# A fitted model's guesses for known or invented materials (not calculations)

ML-r2SCAN+rVV10 run on Pm-3m CsAu (110) with a Fm-3m LaTe (100) overlayer finished: shortest distance across = 3.07 Å
ML-r2SCAN+rVV10 run on C2/m Al2O3(100) on P212121 GeF2(011) finished: shortest distance across = 1.95 Å
ML-r2SCAN+rVV10 run on Fd-3m MgAl2O4 (110) with a P4/nmm SrHBr (001) overlayer, fit 3 finished: shortest distance across = 2.52 Å
ML-r2SCAN+rVV10 run on Cmcm CaTi2O4(001) on Fm-3m K2PtCl6(100) finished: shortest distance across = 2.48 Å
ML-r2SCAN+rVV10 run on P-3m1 BaMg2As2 (0001) with an I-42d AgGaTe2 (101) overlayer finished: shortest distance across = 2.51 Å
ML-r2SCAN+rVV10 run on R-3 ZnPtF6 (01-12) with a F-43m GaAs (110) overlayer finished: shortest distance across = 1.86 Å
ML-r2SCAN+rVV10 run on Pbca HfO2 (010) with a P42/mnm RuO2 (110) overlayer, fit 2 finished: shortest distance across = 1.94 Å
ML-r2SCAN+rVV10 run on Imma Zn2SnO4 (101) [spinel (111)] with a P3121 Se (10-10) overlayer finished: shortest distance across = 2.01 Å
ML-r2SCAN+rVV10 run on Fm-3m NdTe (100) with a Fm-3m HoN (100) overlayer finished: shortest distance across = 2.52 Å
ML-r2SCAN+rVV10 run on R-3m Bi (0001) with a Pm-3m TmTl (110) overlayer finished: shortest distance across = 3.03 Å
ML-r2SCAN+rVV10 run on P42/mnm SnO2 (110) with a Pnma Cr3C (001) overlayer finished: shortest distance across = 1.85 Å
ML-r2SCAN+rVV10 run on P-4m2 AlGaAs2 (100) [zincblende (110)] with a Pnma TiSi (001) overlayer finished: shortest distance across = 2.39 Å
ML-r2SCAN+rVV10 run on P63/mmc C (0001) with a P42/mnm IrO2 (110) overlayer finished: shortest distance across = 2.59 Å
ML-r2SCAN+rVV10 run on Fm-3m TiC (100) with a Fm-3m Ag (110) overlayer finished: shortest distance across = 2.25 Å
ML-r2SCAN+rVV10 run on P-3m1 MgCl2(0001) on P4/nmm SnO(001) finished: shortest distance across = 3.84 Å
ML-r2SCAN+rVV10 run on C2/m NbAs2 (20-1) with a R-3m Bi3Se4 (0001) overlayer finished: shortest distance across = 2.69 Å
ML-r2SCAN+rVV10 run on F-43m AlAs (110) with a C2/m Sr2Ru3O10 (10-1) overlayer finished: shortest distance across = 1.65 Å
ML-r2SCAN+rVV10 run on R-3m CaGa2As2 (11-20) with a P63/mmc Mg (0001) overlayer finished: shortest distance across = 2.66 Å
ML-r2SCAN+rVV10 run on Cmcm Nb2B3 (010) with a Pm-3m TiRu (111) overlayer finished: shortest distance across = 2.38 Å
ML-r2SCAN+rVV10 run on P63mc CdS (10-10) with a C2/m CuAl (001) overlayer finished: shortest distance across = 2.25 Å
ML-r2SCAN+rVV10 run on Fm-3m Cu (111) with a F-43m BAs (110) overlayer finished: shortest distance across = 2.02 Å
ML-r2SCAN+rVV10 run on R-3c Cr2O3 (01-12) with a P63/mcm Ti5Si3 (10-10) overlayer finished: shortest distance across = 1.95 Å
ML-r2SCAN+rVV10 run on Fm-3m CaF2 (111) with a Pbcn Mo2C (010) overlayer finished: shortest distance across = 2.20 Å
ML-r2SCAN+rVV10 run on F-43m InP(110) on R-3c TeO3(11-20) finished: shortest distance across = 1.83 Å